Neural-network predictions for known or invented materials.

Calculations on a neutral Hf monovacancy in HfAl2Si3Ni6 [P6_3/mmc, No. 194] (Hf-rich conditions) with ML-r2SCAN meta-GGA yield a defect formation energy of 3.17 eV.
Calculations on a neutral O vacancy in K2BiCeO6 [C222] (O-rich) with ML-r2SCAN meta-GGA yield a defect formation energy of 0.63 eV.
With ML-r2SCAN+rVV10, we obtain for a neutral Mo monovacancy in In8Mo6Y [R-3, No. 148] (Mo-rich conditions) a defect formation energy of 1.28 eV.
Calculations on a neutral Sr monovacancy in Cd2PdSr [Cmcm, No. 63] (Sr-rich conditions) with ML-r2SCAN meta-GGA yield a defect formation energy of 2.50 eV.
Calculations on a neutral O vacancy in Ca3Mg3V6CoO22 [P1] (O-rich) with ML-r2SCAN+U yield a defect formation energy of 4.40 eV.
With ML-r2SCAN meta-GGA, we obtain for a neutral Ba monovacancy in Ir4Ni6Ba3 [P-4b2, No. 117] (Ba-rich conditions) a defect formation energy of 2.17 eV.
With ML-r2SCAN+rVV10, we obtain for a neutral Se monovacancy in Bi2HgSe4 [I-4, No. 82] (Se-rich conditions) a defect formation energy of 1.43 eV.
Calculations on a neutral Ni monovacancy in PdNi4Tm [F-43m, No. 216] (Ni-rich conditions) with ML-r2SCAN meta-GGA yield a defect formation energy of 1.19 eV.